Properties predicted by machine learning for materials that may not exist (not first-principles results):

ML-HSE06 predicts that mercury on the indium site in In$_2$HgAu$_2$O$_5$ (Cm, No. 8) (remark: further charges may be stable) has a transition level below conduction band (0/-1) of 1.02 eV.
ML-DD-RSH-CAM predicts that a missing tellurium atom in Al$_4$Li$_4$Te$_3$Se$_2$S$_3$ (C2, No. 5) (remark: further charges may be stable) has a transition level below conduction band (0/-1) of 0.86 eV.
ML-r²SCAN with HSE06 band edges gives Gd on Cu's site in Cu3VSe4 (P-43m) (remark: further charges may be stable; 4f levels left out) a transition level below conduction band (0/-1) of 0.45 eV.
ML-r²SCAN with HSE06 band edges gives interstitial oxygen in C$_3$H$_3$O$_2$Br (P$\bar{1}$, No. 2) (remark: further charges may be stable) a transition level below conduction band (0/-1) of 1.82 eV.
ML-HSE06 gives manganese at the tin position in SnZnCu$_2$SeS$_3$ (P1, No. 1) (remark: further charges may be stable) a transition level below conduction band (0/-1) of 0.84 eV.
ML-r²SCAN with HSE06 band edges gives iron at the calcium position in calcium molybdate (CaMoO$_4$) (P2$_1$/c, No. 14) (remark: further charges may be stable) a transition level below conduction band (0/-1) of 0.67 eV.
ML-DD-RSH-CAM gives zinc at the oxygen position in beta-cadmium oxalate (remark: further charges may be stable) a transition level below conduction band (0/-1) of 1.57 eV.
ML-r²SCAN with HSE06 band edges gives Mg on Ga's site in GaIn4P5 (Imm2) (remark: further charges may be stable) a transition level below conduction band (0/-1) of 1.47 eV.
ML-HSE06 gives strontium at the nitrogen position in C$_6$H$_5$BrN$_2$ (P2$_1$/c, No. 14) (remark: further charges may be stable) a transition level below conduction band (0/-1) of 1.07 eV.
ML-HSE06 gives aluminum at the boron position in boron selenide (B$_2$Se$_3$) (C2/m, No. 12) (remark: further charges may be stable) a transition level below conduction band (0/-1) of 0.16 eV.
ML-r²SCAN with HSE06 band edges predicts that a missing vanadium atom in VRhSe (P2$_1$3, No. 198) (remark: further charges may be stable) has a transition level below conduction band (0/-1) of 0.75 eV.
ML-r²SCAN with HSE06 band edges predicts that silicon at the nitrogen position in Ge$_3$PC$_2$S$_3$N$_3$ (P6$_3$mc, No. 186) (remark: further charges may be stable) has a transition level below conduction band (0/-1) of 1.42 eV.
ML-HSE06 predicts that bismuth on the titanium site in Ti$_3$Bi$_3$LaO$_{12}$ (Pc, No. 7) (remark: further charges may be stable) has a transition level below conduction band (0/-1) of 2.09 eV.
ML-HSE06 predicts that P vacancy in Nb2PS10 (P21212) (remark: further charges may be stable) has a transition level below conduction band (0/-1) of 1.28 eV.
ML-HSE06 gives iodine at the tellurium position in copper vanadium telluride (Cu$_3$VTe$_4$) (P$\bar{4}$3m, No. 215) (remark: further charges may be stable) a transition level below conduction band (0/-1) of 0.36 eV.
ML-DD-RSH-CAM predicts that magnesium at the bismuth position in BiGa$_2$AsP$_2$ (P2/m, No. 10) (remark: further charges may be stable) has a transition level below conduction band (0/-1) of 0.89 eV.